BaZnO2(0001) [P3_121]/CdZnTe2(112) [P-4m2] [zincblende (110)] interface
functional: ML-r2SCAN+rVV10 with HSE06 band edges
VBM of BaZnO2 relative to CdZnTe2: -1.45 eV

Au2InS3 (space group Cmc2_1)
functional: ML-r2SCAN+rVV10
rigidity modulus: 10.5 GPa

Mg3Ag2Bi (space group P4/mmm), (001) surface
functional: ML-DFT (r2SCAN)
workfunction: 4.41 eV

BaGa5 (space group P6/mmm)
functional: ML-DFT (r2SCAN)
rigidity modulus: 19.0 GPa

Mg3Sb3Pt13Rh13 (space group P6/mmm), neutral Vac_Mg, Mg-rich
functional: ML-DFT (r2SCAN)
formation energy: 3.13 eV

a-(ZrO2)0.81(CaO)0.19
functional: ML-r2SCAN+rVV10
remark: a learned potential made the glass
volumetric mass density: 5.04 g cm⁻³

Ga2Si3Se2S7 (space group P2_1), pair of Ga_S and S_Ga antisite defects, charge: 0
functional: ML-r2SCAN+rVV10
close anti-site pair energy: 4.40 eV

Fr3K3CaCl8 (space group R-3m)
functional: ML-r2SCAN+rVV10
E_f: -2.34 eV atom⁻¹

anti-cotunnite Mg2Sn
functional: ML-DFT (r2SCAN)
compression modulus: 45.4 GPa

InP/Mg0.75Hg0.25Se heterostructure, (001) orientation, at the in-plane lattice constant of InP
functional: ML-HSE06 + spin-orbit coupling
remark: this method failed a lab check
CBM of Hg0.25Mg0.75Se relative to InP: 0.08 eV

KNbV2S8 (space group Pbcn), (001) surface plane, from the bulk band edges
functional: ML-r2SCAN+rVV10
ionization energy: 5.06 eV

InV on an amorphous Al2O3 substrate
functional: ML-DFT (r2SCAN)
remark: a learned potential made the glass
work of separation with slabs frozen at the interface geometry: 0.50 J/m²

diamond(001)/NbH2 interface
functional: ML-DFT (r2SCAN)
interface energy per unit area: 3.58 J/m²

La3SmCr4S12 (space group C2/c), (10-1) surface plane
functional: ML-r2SCAN+rVV10
remark: 4f levels left out
ionization energy: 5.36 eV

RaO (space group Fm-3m), P on O's site
functional: ML-hybrid DFT (HSE06)
remark: further charges may be stable
charge-state transition level (1-/0) referenced to the VBM: 1.97 eV

YCuAu2 (space group Pmmn)
functional: ML-DFT (r2SCAN)
estimated bandgap energy: 0.00 eV

KCaBiF6 (space group Cmcm)
functional: ML-hybrid DFT (HSE06)
electronic dielectric constant: 2.38

Ti4N3 (space group R3m)
functional: ML-OFR2
estimated bandgap energy: 0.00 eV

Co3IrSi2 (space group P6_3/mmc), (10-10) surface plane
functional: ML-RPBE
hydrogen adsorption energy calculated with the RPBE functional: -0.46 eV

Ra2PaAmO6 (space group Fm-3m)
functional: ML-DFT (r2SCAN)
E_f: -3.40 eV atom⁻¹

a-Al24Te38S38
functional: ML-r2SCAN+rVV10
remark: a learned potential made the glass
ΔE_form: -0.52 eV atom⁻¹

ThB2O5 (space group C2/c), (111) surface plane
functional: ML-DFT (r2SCAN)
ionization energy: 6.74 eV

Ti3B4 (space group I4/mmm), B and Ti on each other's sites, charge: 0
functional: ML-DFT (r2SCAN)
close anti-site pair energy: 8.73 eV

LaTa5O12 (space group R-3m), Vac_La, in the growth that favours it most
functional: ML-r2SCAN with HSE06 band edges
remark: further charges may be stable
formation energy (E_F = E_g/2): 0.77 eV

V2AlC(0001) [P6_3/mmc] contact to K3Sb(0001) [P6_3/mmc]
functional: ML-r2SCAN+rVV10 with HSE06 band edges
remark: this method failed a lab check
electron injection barrier: 0.16 eV

TiIrPtGa (space group I-4m2)
functional: ML-DFT (r2SCAN)
estimated bandgap energy: 0.00 eV

Rb3NaU2O9 (space group P6_3/mmc)
functional: ML-DFT (r2SCAN)
m_h: 4.2 m_e

Ac6Sb3AsS2 (space group C2/m)
functional: ML-r2SCAN+rVV10
estimated bandgap energy: 0.00 eV

GaCu3TeO2 (space group Pmn2_1), (210) surface plane, from the bulk band edges
functional: ML-r2SCAN+rVV10
ionization energy: 4.80 eV

a-(Al2O3)0.585(TiO2)0.276(ZrO2)0.098(Y2O3)0.041
functional: ML-r2SCAN with HSE06's shift
remark: a learned potential made the glass; this method failed a lab check
estimated optical band gap (Tauc): 4.42 eV

Sb (space group R-3m), dilute W solute
functional: ML-r2SCAN+rVV10
E_sol relative to the pure solute element: 3.23 eV

BaSrTe2 (space group P4/mmm), (112) surface
functional: ML-DFT (r2SCAN)
ionization energy: 4.53 eV